Read every value below as a machine-learned estimate of what the stated method would give, not as a calculation or measurement. Some random noise has been added.

In the surrogate r2SCAN description of Se at a site normally held by Si at the boundary between SiGe (100) and a film of a-Al0.6Hf0.4O1.7 (remark: an idealized interface; a learned potential made the glass), the interface segregation energy (lowest-energy interface site minus semiconductor bulk site) is -1.3 eV.
For the segregation energy (minimum dopant energy over interface sites minus its energy within the semiconductor) of B at a site normally held by Si located at the SiGe (100)/LaPd3 boundary (remark: an idealized interface), surrogate r2SCAN yields -0.41 eV.
The short answer is that the surrogate r2SCAN dopant segregation energy (positive if the dopant prefers the semiconductor interior to every interface site) for Se on a host lattice site in the interfacial region of Er5Si3/Si (111) (remark: an idealized interface) is about -4.2 eV.
Modelling an extra Cl atom between lattice sites where Bi meets Si (100) (remark: an idealized interface) with surrogate r2SCAN, one finds that the interfacial segregation energy is -5.2 eV.
If you need the segregation energy (best interface site versus semiconductor bulk, negative values favour pile-up) for a substitutional B atom at the plane of contact between NbCr2 and Si (100) (remark: an idealized interface), surrogate r2SCAN gives -1.1 eV.
Using surrogate r2SCAN, we find that the interface segregation energy (referenced to the dopant inside the semiconductor, negative if the best interface site attracts it) for a single H interstitial at the interface between Ta2B and Si (111) (remark: an idealized interface) is -1.1 eV.
The value we adopt for the surrogate r2SCAN segregation energy (dopant energy at the best interface site minus that inside the semiconductor) of interstitial Mo at the interface between YZn (relaxed from COD 1541248) and Si (110) (remark: an idealized interface) is about -2.68 eV.
For reference, the surrogate r2SCAN segregation energy (negative when the best interface site is more stable than a site inside the semiconductor) for an interstitial Ni atom at the interface that Ge (111) forms with PdGe (MnP type) (remark: an idealized interface) is about -1.79 eV.
For an interstitial Nb atom at the interface that Si (100) forms with Sc (remark: an idealized interface), we find the surrogate r2SCAN energy of segregation (dopant at the optimal interface site minus dopant in the semiconductor) to be -1.9 eV.
This section concerns the a-Dy0.6Hf0.4O1.7/SiGe3 (001) interface with an interstitial Mn atom (remark: an idealized interface; a learned potential made the glass), whose segregation energy per atom (most stable interface position minus a position inside the semiconductor) in surrogate r2SCAN is -5.15 eV.
We report the surrogate r2SCAN segregation energy (dopant energy at the best interface site minus that inside the semiconductor) for substitutional Zn at the interface that Si (100) forms with TiPdGe (relaxed from COD 8102974) (remark: an idealized interface) as about -2.1 eV.
For the Sc_i defect at the Si (100) face beneath a layer of AuSn (remark: an idealized interface), the minimum segregation energy (interface minus semiconductor interior, at the most favourable site) at the surrogate r2SCAN level of theory is -2.8 eV.
At the surrogate r2SCAN level, the bulk-to-interface transfer energy (dopant energy at the best interface site minus that in the semiconductor) for interstitial Zn at the plane of contact between MoSi2 and Ge (111) (remark: an idealized interface) is -1.9 eV.
Q: What is the surrogate r2SCAN segregation energy for a single In atom replacing Si located at the Si (100)/a-Ga0.7La0.3O1.5 boundary (remark: an idealized interface; a learned potential made the glass)? A: about -0.1 eV.
The surrogate r2SCAN value of the interfacial segregation energy for Se on a host lattice site in the interfacial region of Y/SiGe (100) (remark: an idealized interface) is -3.0 eV.
